Surrogate-model predictions

crystal, case, theory, remark, +2/+1 level relative to the VBM [eV]
romarchite (SnO), Si_Sn substitution paired with a Fe_i interstitial, estimated HSE06, shallow levels aren't counted, 0.59